# Approximate values from a learned model

ML-r2SCAN meta-GGA run on ordered In1.9375Al0.0625O3 in R3, rhombohedral finished: clamped-ion dielectric permittivity ε(∞) = 4.37